ML-DFT (r2SCAN) predicts that B2BaHfO6 (space group P1) has an isotropic average of the lattice thermal conductivity tensor at 300 K without isotopic disorder (phonon Boltzmann equation, r2SCAN meta-GGA) of 2.0 W/m·K. ML-DFT (r2SCAN) gives AlAsCNa2O7 (space group Cm) an E_form of -2.0 eV/atom. ML-r2SCAN+U and HSE06 predicts that LiNiO6SeY (space group P2_1) has a static εr of 13. ML-DFT (r2SCAN) predicts that SrIr3Cu2 (space group C2/m) has an ωp of 2.8 eV. ML-DFT (r2SCAN) gives VCuMg (space group P4/nmm) a predicted energy band gap of 0.0 eV. ML-r2SCAN+rVV10 predicts that Pt(001) on Ta2C(01−11) (anti-CdI2 structure) (remark: this method failed a lab check) has an ideal work of separation of 5.1 J m⁻². ML-r2SCAN+rVV10 with HSE06 band edges predicts that Mo(110) on an AlN(11−20) (wurtzite type) substrate has an n-type Schottky barrier of 2.7 eV. ML-DFT (r2SCAN) gives crystalline Zr3W on a SiO2 substrate (remark: a learned potential made the glass; this method failed a lab check) an effective metal work function of 3.6 eV. an ML model of a dielectric-dependent hybrid+SOC predicts that NaTa0.5Sb0.5O3/PbHf0.25Ti0.75O3 on Sr0.5Pb0.5HfO3(001) (remark: this method failed a lab check) has a valence band offset of NaTa0.5Sb0.5O3 with respect to PbHf0.25Ti0.75O3 of -1.3 eV. ML-r2SCAN+rVV10 predicts that amorphous Ca41Si37Zr22 oxide (remark: a learned potential made the glass) has an E of 82 GPa. ML-r2SCAN with HSE06 band edges predicts that ZrCu5 on AlN(0001) (remark: this method failed a lab check) has an n-type Schottky barrier of 2.8 eV. ML-r2SCAN+rVV10 gives amorphous Nb59Pd33Ta8 oxide (remark: a learned potential made the glass) an energy of formation from the elements of -2.4 eV/atom. ML-DFT (r2SCAN) gives CaRu7Zn5 (space group Imm2) an ωp of 3.6 eV. ML-r2SCAN+D4 gives the (010) surface of Hf2GeTe2 (space group Pnma) an E_vac − EF of 4.7 eV. ML-RPBE predicts that the (110) facet of GaIn2Ir3 (space group Fm-3m) has an E_ads of OH (RPBE) of 0.3 eV. ML-DFT (r2SCAN) gives Ir4Ga8B (space group I41/acd) a shear modulus μ of 81 GPa.